Surrogate-model predictions

compound & symmetry & case & method & migration barrier [eV] \\
\hline
NiSi2 & Fm-3m & F migration by the vacancy mechanism, fluorite-type, on Ni's site, paired with a vacancy of Ni & surrogate r²SCAN & 2.65 \\
beryllium oxide BeO & P6$_3$mc & interstitial C diffusion, wurtzite, charge state +2 & ML-predicted r²SCAN & 1.62 \\